Machine-learning estimates for possibly hypothetical materials (not simulated directly)

When GeZrRuTe (P4/nmm) is calculated with ML-r2SCAN meta-GGA, the energy of formation is -0.59 eV/atom.